Estimates for ideal, clean interfaces

Within ML-estimated r2SCAN+rVV10, Fd-3m YRh2(110) on R-3m B6P(10-11) (remark: this method failed a lab check: work of separation) is found to have a work of separation (WoS) of 4.45 J m⁻².